Estimates, from a fitted model

# ML-estimated total thermal conductivity [W/mK]; ML-estimated shear modulus μ [GPa]
Zn0.6Mg0.4Se [P63mc] 3.6, 22.0
Nb2O2PdS4 5.9, 32.1
Ag2.107Cu0.903Sb0.89As0.12Se3.98 0.54, 13.9
Sr2HfSnO6 4.0, 87
BaCu2SnAs4 8, 30.2
Sc0.8Yb1.2Si2O7 4.4, 69
Cs2Ge2Hg3Pt2S12 0.60, 14.3
CsRb0.75Ag4.25Te3 0.21, 10.3
O12P2Zn7 3.7, 39.5
RuSeS 12, 114
Er3FeGaS7 1.3, 32.7
Bi2KRh2 12, 17.6
Co0.782Ni0.068Rh2Se4 1.9, 38.2
CsI0.25Cl0.75 0.76, 8.7
As0.1V0.9SiO3 6.4, 80
Co4Sb6Y3 11, 51
CaO6RuTe 5.2, 44.9
CdLa2Te4 0.9, 17.7
FS2 2.4, 6.2
Na2Ca3Si4O12 2.5, 43.1
Al0.3In0.7As 6.6, 32.2
Ge2.8Sn1.2P2.65 7.9, 32.2
BaN0.8Br0.2ClO3 1.1, 11.6
Br2Cs2O8Pd 1.0, 10.2
TiTeO 5.2, 25.4
ErGeTe3 1.2, 16.1
BrFeO 6.9, 18.7
AsCuRb2 1.1, 8.6
antimony pentafluoride 2.6, 14.5
Sr0.999Tm0.001WO4 3.2, 35.2
Al10SiAu6O26 6.5, 81
BaBiFS3Sr 0.78, 24.6